Surrogate-model predictions

Calculations on the vanadium interstitial paired with a hafnium vacancy defect in polar orthorhombic HfO2 in Pca2_1 with estimated HSE (remark: shallow levels aren't counted) yield a transition level above valence band (+2/+1) of 0.93 eV. Calculations on the nitrogen self-interstitial paired with gallium-site scandium in α-GaN with ML-predicted HSE (remark: shallow levels aren't counted) yield a transition level above valence band (0/-1) of 2.44 eV. With surrogate HSE, we obtain for I on O's site next to N on O's site in ZrSiO4 in I41/amd (remark: shallow levels aren't counted) a transition level above valence band (+1/0) of 2.27 eV. Calculations on a calcium vacancy defect paired with calcium-site silicon in cubic CaF2 in Fm-3m with estimated HSE (remark: shallow levels aren't counted) yield a transition level above valence band (+2/+1) of 1.05 eV. With ML-estimated HSE, we obtain for zinc-site sodium paired with zinc-site sodium in B4 ZnO (remark: shallow levels aren't counted) a transition level above valence band (-1/-2) of 0.49 eV. Calculations on oxygen-site sulfur paired with beryllium-site nickel in wurtzite BeO with ML-estimated HSE (remark: shallow levels aren't counted) yield a transition level above valence band (-1/-2) of 7.15 eV. With ML-predicted HSE, we obtain for interstitial Be next to interstitial Ni in h-BN in P63/mmc (remark: shallow levels aren't counted) a transition level above valence band (+3/+2) of 0.19 eV. Calculations on copper-site tin paired with copper-site silver in cuprite Cu2O with estimated HSE (remark: shallow levels aren't counted) yield a transition level above valence band (+1/0) of 1.54 eV. With estimated HSE, we obtain for gallium-site tin paired with a gallium antisite on the oxygen site in monoclinic Ga2O3 (remark: shallow levels aren't counted) a transition level above valence band (+2/+1) of 2.57 eV. Calculations on Al on Si's site next to Lu on Si's site in HfSiO4 in I41/amd with ML-HSE (remark: shallow levels aren't counted) yield a transition level above valence band (-1/-2) of 1.6 eV. With ML-HSE, we obtain for the chromium interstitial paired with substitutional phosphorus in c-Si (remark: shallow levels aren't counted) a transition level above valence band (+1/0) of 1.11 eV. Calculations on Y on Ge's site next to Zr on Ge's site in rutile GeO2 in P42/mnm with surrogate HSE (remark: shallow levels aren't counted) yield a transition level above valence band (0/-1) of 0.69 eV. Calculations on substitutional antimony paired with substitutional carbon in diamond-cubic Ge with ML-estimated HSE (remark: shallow levels aren't counted) yield a transition level above valence band (+1/0) of 0.64 eV. With estimated HSE, we obtain for the cobalt interstitial paired with scandium-site yttrium in C-type Sc2O3 (remark: shallow levels aren't counted) a transition level above valence band (+3/+2) of 1.13 eV. With surrogate HSE, we obtain for the potassium interstitial paired with substitutional beryllium in cubic C in Fd-3m (remark: shallow levels aren't counted) a transition level above valence band (+1/0) of 0.87 eV. Calculations on aluminum-site silicon paired with aluminum-site iron in alpha-Al2O3 in R-3c with ML-predicted HSE (remark: shallow levels aren't counted) yield a transition level above valence band (+2/+1) of 0.69 eV. Calculations on the sodium interstitial paired with nitrogen-site carbon in beta-Si3N4 in P6_3/m with estimated HSE (remark: shallow levels aren't counted) yield a transition level above valence band (0/-2) of 5.39 eV. With ML-predicted HSE, we obtain for tin-site strontium paired with tin-site aluminum in rutile SnO2 (remark: shallow levels aren't counted) a transition level above valence band (0/-1) of 1.03 eV. With surrogate HSE, we obtain for silicon-site nitrogen paired with carbon-site magnesium in 4H-SiC (remark: shallow levels aren't counted) a transition level above valence band (+1/0) of 1.03 eV. With ML-HSE, we obtain for oxygen-site tellurium paired with silicon-site phosphorus in quartz (SiO2) in P3_221 (remark: shallow levels aren't counted) a transition level above valence band (+2/+1) of 0.46 eV. With estimated HSE, we obtain for Fe on Ge's site next to interstitial Cu in zinc-blende SiGe in F-43m (an ordered alloy) (remark: shallow levels aren't counted) a transition level above valence band (+1/-1) of 0.94 eV. Calculations on N on As's site next to W on Ga's site in zinc-blende GaAs in F-43m with ML-predicted HSE (remark: shallow levels aren't counted) yield a transition level above valence band (0/-1) of 1.2 eV. With ML-HSE, we obtain for the carbon interstitial paired with zirconium-site indium in monoclinic ZrO2 (remark: shallow levels aren't counted) a transition level above valence band (+3/0) of 3.04 eV. With ML-HSE, we obtain for the hydrogen interstitial paired with cadmium-site zirconium in cubic CdTe (remark: shallow levels aren't counted) a transition level above valence band (+3/+1) of 0.53 eV. With estimated HSE, we obtain for Mn on Al's site next to Re on Al's site in wurtzite AlN in P63mc (remark: shallow levels aren't counted) a transition level above valence band (0/-1) of 3.84 eV. Calculations on a zirconium vacancy defect paired with zirconium-site tantalum in monoclinic ordered Hf0.5Zr0.5O2 in Pc (an ordered alloy) with surrogate HSE (remark: shallow levels aren't counted) yield a transition level above valence band (-3/-4) of 5.33 eV. With ML-predicted HSE, we obtain for indium-site yttrium paired with gallium-site scandium in monoclinic InGaZnO4 in P2/m (an ordered alloy) (remark: shallow levels aren't counted) a transition level above valence band (+1/0) of 0.04 eV.